Output of a DFT surrogate for known or invented materials (not calculations).

Calculations on CrSb<sub>2</sub>Ti<sub>5</sub>(100) [I4/mcm] with ML-RPBE yield an adsorption energy of N by RPBE of -2.48 eV.

Calculations on Im-3m Na(110) on Pm-3m Ti3AlN(100) with ML-r²SCAN+rVV10 (remark: this method failed a lab check) yield a work of separation of 1.05 J/m².

Calculations on Sr6Te5S [C2/m] with ML-r²SCAN and r²SCAN+rVV10 yield an electronic permittivity of 5.22.

With ML-r²SCAN+rVV10, we obtain for SbTe<sub>4</sub>Tl<sub>3</sub> [I-43m] a bulk modulus of 23.8 GPa.

With ML-r2SCAN, we obtain for Ag<sub>5</sub>Au<sub>2</sub>Sn(010) [Pbam] a surface energy of 0.84 J/m2.

Calculations on BaMoO<sub>8</sub>P<sub>2</sub> [P-3] with ML-r²SCAN+U yield a bulk modulus of 49.5 GPa.

Calculations on ordered Cs<sub>0.5</sub>Rb<sub>0.5</sub>Sc<sub>3</sub>GeSb<sub>2</sub> [Pmn2<sub>1</sub>] with ML-HSE06 yield a predicted band gap of 0.11 eV.

With ML-r²SCAN with hybrid band edges, we obtain for a-Ti<sub>2</sub>Y<sub>2</sub>O<sub>7</sub> in contact with GaN (remark: a learned potential made the glass; this method failed a lab check) an electron barrier of 1.06 eV.

With ML-r2SCAN, we obtain for CdSi [I41/amd] a phonon-limited resistivity at 300 K of 16.8 μΩ cm.

Calculations on AgPdSi [P4/nmm] with ML-r2SCAN yield a phonon-limited resistivity at 300 K of 15.2 μΩ cm.

With ML-r2SCAN, we obtain for the Va<sub>Ge</sub><sup>0</sup> defect in Ba<sub>3</sub>Ga<sub>2</sub>Ge<sub>2</sub> [Immm] (Ge-rich) a defect formation energy of 2.21 eV.

With ML-r²SCAN+rVV10 with HSE06 band edges, we obtain for the N<sub>Na</sub> defect in AgBiNa<sub>2</sub> [Cmcm] (at the defect's most favorable μ limit) (remark: further charges may be stable) a formation energy with Fermi level in mid gap of 2.84 eV.

With ML-r2SCAN, we obtain for GaRu<sub>5</sub>Ta<sub>4</sub> [P4/mmm] a plasma frequency of 4.07 eV.

With ML-r2SCAN, we obtain for the (100) surface of LaOCl [P4/nmm] (from the bulk band edges) an ionization energy of 5.88 eV.

With ML-r2SCAN, we obtain for BeGa<sub>6</sub>Li [Pm-3] a predicted band gap of 0.00 eV.

With an ML model of the study of a defect (r²SCAN, against HSE06's band edges), we obtain for interstitial H in TaBO4 [I41/a] (remark: further charges may be stable) a defect's formation energy in mid-gap, under the growth that favours it of 1.20 eV.